Output of a DFT surrogate for materials that may not exist (not simulated directly)

Crystal & Space group & Case & Method & Ionization potential [eV] \\
\hline
orthorhombic CaHfSe$_3$ & Pnma & (100) surface & ML-r2SCAN+rVV10 & 5.98 \\
LiCaSb & F-43m & (110) surface & ML-r2SCAN+D4 & 4.19 \\
triclinic Sr$_3$PtTe$_4$ & P$\bar{1}$ & (1$\bar{1}$3) surface & ML-r2SCAN+rVV10 & 4.45 \\
orthorhombic ZnBe$_3$Te$_4$ & Pmn2$_1$ & (110) surface & ML-r²SCAN & 5.55 \\